Neural-network predictions for materials that may not exist.

[ML-r2SCAN meta-GGA] Mo5SnO8 in #14, (0 1 1) facet: ionisation energy = 4.5 eV
[ML-r2SCAN+rVV10] PtSiS3 in C2/m, (131) surface: ionisation energy = 6.1 eV